Estimates for ideal, clean interfaces

Hf<sub>5</sub>Te<sub>4</sub> (100) (I4/m) covered by Pt<sub>2</sub>Ge (10-10) (P-62m) was studied in surrogate r2SCAN+rVV10, where its work of interfacial separation equals 2.09 J/m^2.